Estimated by a model fitted to DFT

Q: What does ML-estimated r2SCAN+rVV10 give for hexagonal Mo$_2$GaC(0001) on top of trigonal Ta$_2$C(10$\bar{1}$0)?
A: The work of separation is 6.02 J/m².